Machine-learning estimates, not calculations

At the estimated r2SCAN+rVV10 level, magnesium metavanadate (001) (C2/m) deposited on Sr4As2O(001) (I4/mmm) shows a work of separation W_sep of 1.8 J/m². According to estimated r2SCAN+rVV10, Immm K2PtS2(011) on I4/mmm Th2N2Te(101) has a work of separation W_sep of 0.6 J/m². According to estimated r2SCAN+rVV10, TiAlN2(001) (P4/mmm) [rock salt (100)] deposited on barium indate (100) (Ima2) (remark: this method failed a lab check: work of separation) has a work of separation W_sep of 2.6 J/m². According to estimated r2SCAN+rVV10, PtSn2(111) (Fm-3m) deposited on CaZn2As2(0001) (P-3m1) (remark: this method failed a lab check: work of separation) has a work of separation W_sep of 0.9 J/m². At the estimated r2SCAN+rVV10 level, titanium trialuminide (101) (I4/mmm) deposited on LaCuO2(11-20) (R-3m) (remark: this method failed a lab check: work of separation) shows a work of separation W_sep of 1.6 J/m². According to estimated r2SCAN+rVV10, hafnium digermanide (010) (Cmcm) deposited on praseodymium aluminate (01-12) (R-3c) (remark: this method failed a lab check: work of separation) has a work of separation W_sep of 1.6 J/m². According to estimated r2SCAN+rVV10, lead sesquioxide (100) (P21/c) deposited on AlGaN2(100) (Pmc21) [wurtzite (11-20)] has a work of separation W_sep of 1.3 J/m². At the estimated r2SCAN+rVV10 level, Ti2AlN(0001) (P63/mmc) deposited on mercury polonide (110) (Fm-3m) shows a work of separation W_sep of 3.1 J/m². At the estimated r2SCAN+rVV10 level, HfMo2(110) (Fd-3m) deposited on technetium(10-10) (P63/mmc) shows a work of separation W_sep of 5 J/m². According to estimated r2SCAN+rVV10, rhodium(110) (Fm-3m) deposited on iridium oxide (101) (P42/mnm) has a work of separation W_sep of 3.2 J/m². At the estimated r2SCAN+rVV10 level, molybdenum phosphide (0001) (P-6m2) deposited on potassium magnesium fluoride (100) (Pm-3m) (remark: this method failed a lab check: work of separation) shows a work of separation W_sep of 1.1 J/m². According to estimated r2SCAN+rVV10, lanthanum dihydride (111) (Fm-3m) deposited on titanium diboride (0001) (P6/mmm) has a work of separation W_sep of 3.3 J/m². At the estimated r2SCAN+rVV10 level, PtCoO2(0001) (R-3m) deposited on LaRh2(110) (Fd-3m) shows a work of separation W_sep of 4.8 J/m². According to estimated r2SCAN+rVV10, P41212 Ti5Si4(100) on P63/mmc Zr3Al3C5(0001) has a work of separation W_sep of 2.7 J/m². According to estimated r2SCAN+rVV10, LaPd3(111) (Pm-3m) deposited on manganese bismuth (10-10) (P63/mmc) has a work of separation W_sep of 1.7 J/m². According to estimated r2SCAN+rVV10, thorium mononitride (100) (Fm-3m) deposited on strontium zirconate (100) (Pm-3m) (remark: this method failed a lab check: work of separation) has a work of separation W_sep of 1.7 J/m².